Surrogate-model predictions

Q: What does ML-r2SCAN+rVV10 give for hexagonal BaNiO3(10-10) covered by tetragonal BaWO4(101)?
A: The work of separation is 0.65 J/m^2.

Q: What does ML-r2SCAN+rVV10 give for cubic MgAg(110) covered by hexagonal LaCu2(0001)?
A: The work of separation is 2.21 J/m^2.

Q: What does ML-r2SCAN+rVV10 give for tetragonal BaHI(001) covered by cubic RbHgF3(100)?
A: The work of separation is 0.83 J/m^2.

Task: estimate the ML-r2SCAN+rVV10 result for cubic RuTe2(100) covered by cubic Co(111) (remark: this method failed a lab check: work of separation).
Answer: work of separation 1.76 J/m^2

Task: estimate the ML-r2SCAN+rVV10 result for Fm-3m ScN(100) on Fm-3m LiCl(100).
Answer: work of separation 0.39 J/m^2

Q: What does ML-r2SCAN+rVV10 give for cubic Rb2Te(110) covered by cubic LaSn3(110) (remark: this method failed a lab check: work of separation)?
A: The work of separation is 0.47 J/m^2.

Q: What does ML-r2SCAN+rVV10 give for Fd-3m TiW(100) [bcc (100)] on Pm-3m HfRu(100)?
A: The work of separation is 6.81 J/m^2.

Q: What does ML-r2SCAN+rVV10 give for cubic TlBr(110) covered by trigonal BaZnO2(01-12)?
A: The work of separation is 0.84 J/m^2.

Task: estimate the ML-r2SCAN+rVV10 result for rhombohedral PdCoO2(01-15) covered by cubic YPt3(111).
Answer: work of separation 2.65 J/m^2

Task: estimate the ML-r2SCAN+rVV10 result for tetragonal TbPO4(110) covered by hexagonal Ti(10-10) (remark: this method failed a lab check: work of separation).
Answer: work of separation 2.19 J/m^2

Q: What does ML-r2SCAN+rVV10 give for Zn(0001) deposited on X2 oxyorthosilicate-type Y2SiO5(−111) (remark: this method failed a lab check: a work of adhesion's change between two substrates)?
A: The work of separation is 0.75 J/m^2.

Q: What does ML-r2SCAN+rVV10 give for P-3m1 MgBe2N2(0001) on F-43m BeTe(111)B?
A: The work of separation is 0.76 J/m^2.

Task: estimate the ML-r2SCAN+rVV10 result for P63/mmc Ti2GaC(0001) on Cmcm HfTe5(021).
Answer: work of separation 2.66 J/m^2

Task: estimate the ML-r2SCAN+rVV10 result for cubic Ir(100) covered by hexagonal La(0001).
Answer: work of separation 4.77 J/m^2

Q: What does ML-r2SCAN+rVV10 give for rhombohedral MoB2(01-12) covered by cubic K(110)?
A: The work of separation is 1.24 J/m^2.

Task: estimate the ML-r2SCAN+rVV10 result for HfO2(100) [Pca2_1] covered by orthorhombic CaBr2(100).
Answer: work of separation 0.78 J/m^2